In place of calculations or measurements, all entries below give a machine-learned model's estimate of what the named method would yield. Some random noise has been added.

With the ML-r2SCAN functional, the interface segregation energy (referenced to the dopant inside the semiconductor, negative if the best interface site attracts it) for one Sn atom in place of a host Si atom at the buried interface of TiSi2-covered SiGe(110) (remark: an idealized interface) works out to about -0.30 eV.
Our ML-r2SCAN estimate of the segregation energy (minimum dopant energy over interface sites minus its energy within the semiconductor) for the C interstitial at the Ge(001) face beneath a layer of amorphous Ga2O3 (remark: an idealized interface; a learned potential made the glass) is -1.16 eV.
For an interstitial W atom where TaSi2 meets SiGe(110) (remark: an idealized interface), the interface segregation energy (referenced to the dopant inside the semiconductor, negative if the best interface site attracts it) expected from ML-r2SCAN is about -3.44 eV.
This section concerns the Ni3Si (Cu3Au type)/SiGe(001) interface with one Sc atom in an interstitial position (remark: an idealized interface), whose interfacial segregation energy (energy at the preferred interface site, taking the semiconductor interior as zero) in ML-r2SCAN is about -2.66 eV.
Next is an extra F atom between lattice sites at the interface of Si(110) with an overlayer of Pt (fcc) (remark: an idealized interface), where ML-r2SCAN puts the segregation energy per dopant atom at about -2.2 eV.
Within ML-r2SCAN, the interface segregation energy (lowest-energy interface site minus semiconductor bulk site) for the vanadium interstitial located at the Ge(001)/TiSi2 boundary (remark: an idealized interface) comes to about -3.1 eV.
Method: ML-r2SCAN; property: interfacial segregation energy (energy at the preferred interface site, taking the semiconductor interior as zero); structure: a single N interstitial sitting between the VIr3 (relaxed from COD 1538096) film and the Si(111) surface (remark: an idealized interface); value: -1.65 eV.
In the case of the CuAl/Si(110) heterointerface hosting As on a host lattice site (remark: an idealized interface), the segregation energy from ML-r2SCAN is about -1.0 eV.
The predicted energy of segregation (dopant at the optimal interface site minus dopant in the semiconductor) for one Pd atom in an interstitial position at the boundary between Si(001) and a film of HfGe (FeB type) (remark: an idealized interface), using ML-r2SCAN, is about -2.0 eV.
For the Ti3Cu4/Si(001) heterointerface hosting Al on a host lattice site (remark: an idealized interface), the bulk-to-interface transfer energy (dopant energy at the best interface site minus that in the semiconductor) expected from ML-r2SCAN is about -0.92 eV.
In the ML-r2SCAN description of the Mo3Si (A15)/Ge(111) heterointerface hosting substitutional Be (remark: an idealized interface), the segregation energy is about -0.7 eV.
Next is one W atom in an interstitial position at the plane of contact between Ti and Si(110) (remark: an idealized interface), where ML-r2SCAN puts the interfacial segregation energy at -2.6 eV.
Result for the Sb_Si substitutional defect placed at the PdSn4 (relaxed from COD 1536196)-on-Si(110) interface (remark: an idealized interface), ML-r2SCAN level, segregation energy (final minus initial energy as the dopant leaves the semiconductor interior for the best interface site): -1.3 eV.
For one Ru atom in an interstitial position at an interface site in the TiGe2/Si(111) stack (remark: an idealized interface), the segregation energy (final minus initial energy as the dopant leaves the semiconductor interior for the best interface site) at the ML-r2SCAN level of theory is about -2.1 eV.
The ML-r2SCAN functional places the segregation energy (final minus initial energy as the dopant leaves the semiconductor interior for the best interface site) for the Ta interstitial at the amorphous AlO1.29N0.14/Si(001) interface (remark: an idealized interface; a learned potential made the glass) at 0.0 eV.
Our ML-r2SCAN estimate of the interfacial dopant segregation energy for Bi at a site normally held by Si placed at the Ni3Sn4-on-Si(111) interface (remark: an idealized interface) is about -0.9 eV.
